Estimated by a model fitted to DFT

## zinc-blende SiGe, tantalum substituting for silicon paired with a F_i interstitial, an ordered alloy
ML-HSE06 results
energy released by the reaction Ta_Si(+1) + F_i(-1) → Ta_Si–F_i(0): 0.75 eV

## beta-Si3N4 (space group P63/m), Zr on Si's site next to interstitial O
surrogate HSE06 results
binding energy for E_F pinned at the valence band's top: 0.88 eV

## tetragonal SrTiO3, Ba on Ti's site next to interstitial N
estimated HSE06 results
E_B (neutral): 1.09 eV

## hexagonal La2O3, vacancy of La next to interstitial Ni
ML-predicted HSE06 results
binding energy (positive if they attract) (v_La(-3) + Ni_i(0) → v_La–Ni_i(-3)): 1.2 eV

## β-SiC, 1NN complex of Mn at an interstitial site with the K interstitial
ML-HSE06 results
charge-neutral pair binding energy: 0.38 eV

## wurtzite GaN, nearest-neighbor pair of phosphorus substituting for gallium and hafnium at a gallium site
surrogate HSE06 results
defect-pair binding energy for Hf_Ga(+1) + P_Ga(0) → Hf_Ga–P_Ga(+1): 0.61 eV

## rhombohedral perovskite LaAlO3, Lu on Al's site next to interstitial F
surrogate HSE06 results
Fermi-level-dependent binding energy at mid-gap: 0.56 eV

## diamond cubic Si (space group Fd-3m), complex of a Cl atom at an interstitial site and interstitial Cu
ML-predicted HSE06 results
neutral complex dissociation energy: 0.88 eV

## monoclinic HfO2 (space group P21/c), complex of substitutional Be on the Hf sublattice and a Cu atom at an interstitial site
ML-predicted HSE06 results
complex binding energy for total charge -1: 1.85 eV

## HfZrO4 (space group Pc), complex of Sr at a Zr site and a vacancy on the O site, an ordered alloy
estimated HSE06 results
binding energy for E_F pinned at mid-gap: 1.77 eV

## quartz-type GeO2, Fe_Ge-Be_i pair
ML-HSE06 results
pair binding energy (Fe_Ge(0) + Be_i(+2) → Fe_Ge–Be_i(+2)): 0.34 eV

## cubic GaAs, Cu_Ga-W_Ga complex
surrogate HSE06 results
energy lowering upon pairing, Cu_Ga(-2) + W_Ga(+1) → Cu_Ga–W_Ga(-1): 0.67 eV

## crystalline InGaZnO4, with Ga and Zn ordered in rows, Sr-on-In substitution immediately neighbouring P occupying one Ga site
estimated HSE06 results
binding energy at E_F = mid-gap: 0.84 eV

## zinc-blende InP, nearest-neighbor pair of O on the P site and a F_P substitution
ML-HSE06 results
binding energy of the +3 complex: -0.13 eV

## alpha-quartz SiO2 (space group P3221), Y occupying one Si site with one Sc atom in place of a host Si atom as its nearest neighbour
ML-estimated HSE06 results
fixed-charge binding energy for Sc_Si(0) + Y_Si(+1) → Sc_Si–Y_Si(+1): 1.5 eV

## monoclinic ZrO2 (space group P21/c), Hf substituting for Zr paired with substitutional W on the Zr sublattice
estimated HSE06 results
binding energy with pair and constituents neutral: 0.02 eV

## alpha-Al2O3 (space group R-3c), Ag on Al's site next to Be on Al's site
ML-predicted HSE06 results
energy lowering upon pairing, Ag_Al(0) + Be_Al(0) → Ag_Al–Be_Al(0): 0.84 eV

## cubic BN, C_B-Cl_i complex
estimated HSE06 results
energy gain upon C_B(+1) + Cl_i(-1) → C_B–Cl_i(0): 2.13 eV

## anatase TiO2 (space group I41/amd), extra H atom between lattice sites as a nearest neighbour of an interstitial Be atom
surrogate HSE06 results
pair binding energy (Be_i(+2) + H_i(+1) → Be_i–H_i(+3)): -0.12 eV

## wurtzite AlN, carbon replacing a nitrogen atom paired with strontium replacing an aluminum atom
ML-HSE06 results
binding energy (positive if they attract) (C_N(0) + Sr_Al(0) → C_N–Sr_Al(0)): 1.25 eV

## β-Ga2O3, Cl_O-Be_i complex
surrogate HSE06 results
binding energy (positive if they attract) (Fermi level at mid-gap): -0.77 eV

## bulk 2H-WSe2, Sc_W-K_i complex
estimated HSE06 results
complex binding energy for total charge -1: 0.88 eV

## wurtzite ZnO, Be on the Zn sublattice next to a single Ge atom replacing Zn
ML-estimated HSE06 results
neutral complex dissociation energy: 0.15 eV

## zircon-type HfSiO4, Te_O substitutional defect and Sn at a site normally held by Si side by side
surrogate HSE06 results
binding energy (attraction positive) for Sn_Si(0) + Te_O(+3) → Sn_Si–Te_O(+3): 1.01 eV